| Compound | Symmetry | Case | Method | Remark | Result |
|---|---|---|---|---|---|
| monoclinic Zn₂RhF₈ | C2/m, monoclinic | - | ML-r2SCAN | - | modulus of rigidity (G) 25.4 GPa |
| Ag₃Hf on a HfO₂ substrate | - | - | ML-r2SCAN | a learned potential made the glass | unrelaxed work of separation 1.61 J/m² |
| CuInCr4S8 | F-43m | temperature: 300 | ML-r2SCAN | - | isotopically pure average lattice thermal conductivity at room temperature (r2SCAN, BTE) 12.6 W/m·K |
| cubic NiZn₃ (111) | Pm3̄m, cubic | - | ML-RPBE | - | RPBE E_ad(CO) -0.96 eV |
| SrLa3Fe3AlSi4B12 | P1 | (011) surface | ML-r2SCAN | - | γ_surf 1.46 J/m² |
| CaZrₓHf₁₋ₓO₃ (x = 0.75)/SrₓCa₁₋ₓZrO₃ (x = 0.5), (001) orientation, at the in-plane lattice constant of KNbO₃ | - | - | an ML model of a dielectric-dependent hybrid + SOC | this method failed a lab check | barrier height for electrons going from the first layer to the second layer -0.25 eV |
| AlNi | P-6m2 | (10-10) surface | ML-r2SCAN | - | γ_surf 1.83 J/m² |
| melt-quenched amorphous Ti₇₃Ni₂₇ | - | - | ML-r2SCAN | a learned potential made the glass; the modulus is about 15% above a fully relaxed glass's | tensile modulus 97 GPa |